Machine-learning estimates, not calculations

{"formula": "4H-SiC", "case": "one Sn atom in place of a host C atom immediately neighbouring the N interstitial", "xc": "ML-HSE06", "remark": "shallow levels aren't counted", "ε(+1/0) measured down from the conduction band edge [eV]": 1.56}
{"formula": "HfO2", "sg": "Pca21", "case": "interstitial Li adjacent to one Mg atom in place of a host Hf atom", "xc": "ML-HSE06", "remark": "shallow levels aren't counted", "charge transition level (+1/-1) below the conduction band minimum [eV]": 5.11}
{"formula": "bromellite (BeO)", "case": "complex of B substituting for Be and substitutional Si on the O sublattice", "xc": "surrogate HSE06", "remark": "shallow levels aren't counted", "distance of the +5/+4 level below the conduction band [eV]": 7.93}
{"formula": "MgO", "sg": "Fm-3m", "case": "single Re atom replacing Mg directly beside the Al_Mg substitutional defect", "xc": "surrogate HSE06", "remark": "shallow levels aren't counted", "-1/-2 level below the conduction band minimum [eV]": 0.05}